Surrogate-model predictions

Formula	Space group	System	Method	Result
HfO2	P21/c	As atom at an interstitial site with charge +5, monoclinic	ML-estimated r2SCAN	kinetic barrier to long-range diffusion 2.83 eV
hafnium orthosilicate	I4$_1$/amd, tetragonal	vanadium interstitial migration, zircon-type, charge state 0	estimated DFT-r2SCAN	migration barrier 0.9 eV
orthorhombic YF3	-	+1 state of diffusing Sb interstitials	estimated r2SCAN	energy barrier for diffusion (excluding formation) 0.92 eV
θ-Al2O3	-	S_O bound to a nearest-neighbour O vacancy in charge state -2	ML-predicted HSE06	activation energy for migration 4.61 eV